cubic SrCaAgSn (space group F-43m, no. 216), (311) surface plane
functional: ML-DFT (r2SCAN)
work function: 2.83 eV

orthorhombic Ta15N13 (space group Immm, no. 71), (010) surface plane
functional: ML-DFT (r2SCAN)
work function: 3.31 eV